Crystal; Space group; System; Functional; Remark; Result
CaO₁₂P₄Sr; No. 14; -; ML-r²SCAN; -; effective mass of holes 20.7 m₀
amorphous Hf69Al17Zr14 oxide; -; -; ML-r²SCAN+rVV10; a learned potential made the glass; E 151 GPa
B₅Co₁₀Pd₆Pt₉; No. 164; -; ML-r²SCAN; -; shear elastic modulus 66 GPa
GaAs–Si₁₋ₓGeₓ (x = 0.21875) heterointerface, strained to Si₀.₆₂₅Ge₀.₃₇₅ (001); -; -; ML-HSE06+SOC; this method failed a lab check; band offset CBM(Si₀.₇₈₁₂₅Ge₀.₂₁₈₇₅) − CBM(GaAs) -0.39 eV
Pt₄RhSe₄; No. 14; (0 0 1) surface plane; ML-r²SCAN; -; work function φ 5.27 eV
RaMo3(BO3)4; C2; -; ML-r²SCAN+U; without LO-TO splitting; ω_max(Γ) 1354 cm⁻¹
Na (110)/AlF₃ (01−12) stack; -; -; ML-r²SCAN+rVV10; this method failed a lab check; work of separation (WoS) 0.65 J/m^2
CaS₂Zn; No. 115; (1 1 2) surface plane; ML-r²SCAN+rVV10; -; ionization potential 5.49 eV